Machine-learning estimates, not calculations

[surrogate r2SCAN+rVV10] Fm-3m Pt(100) on Pnma NdScO3(100) (remark: this method failed a lab check: work of separation): ideal work of separation (W_sep) = 2.09 J/m^2
[surrogate r2SCAN+rVV10] hexagonal Ti(10-11) deposited on tetragonal BaTiO3(100) (remark: this method failed a lab check: work of separation): ideal work of separation (W_sep) = 3.49 J/m^2
[surrogate r2SCAN+rVV10] tetragonal FePt(001) deposited on orthorhombic Rh2S3(100) (remark: this method failed a lab check: work of separation): ideal work of separation (W_sep) = 2.89 J/m^2
[surrogate r2SCAN+rVV10] interface between CuPd(110) and ZnAl2O4(001) (spinel structure) (remark: this method failed a lab check: a work of adhesion's change between two substrates): separation work = 1.32 J/m^2
[surrogate r2SCAN+rVV10] trigonal Te(10-10) deposited on triclinic HfZrO4(110) [baddeleyite (110)]: ideal work of separation (W_sep) = 0.45 J/m^2
[surrogate r2SCAN+rVV10] Cmcm TiSi2(010) on I4/mmm Bi2O2Se(101) (remark: this method failed a lab check: work of separation): ideal work of separation (W_sep) = 1.86 J/m^2
[surrogate r2SCAN+rVV10] Cmc21 Sr2Nb2O7(010) on Pnma Ca2SiO4(100): ideal work of separation (W_sep) = 1 J/m^2
[surrogate r2SCAN+rVV10] tetragonal CuAu(001) deposited on cubic TlBr(100) (remark: this method failed a lab check: work of separation): ideal work of separation (W_sep) = 0.67 J/m^2